These calculated values have been blurred a little, so none is exact

Crystal; Space group; Case; Theory; Remark; Result
monoclinic HfO2; -; Sn on Hf's site next to Zr on Hf's site; approximate HSE06; -; reaction energy gain for Sn_Hf(-2) + Zr_Hf(0) → Sn_Hf–Zr_Hf(-2) 0.22 eV
4H-SiC; P63mc; B on the C sublattice and Mg occupying one Si site on neighbouring sites; approximate HSE06; "B_C–Mg_Si(+3) can rearrange into a lower defect; B_C–Mg_Si can rearrange into a lower defect"; Fermi-level-dependent binding energy at the valence band's top 2.77 eV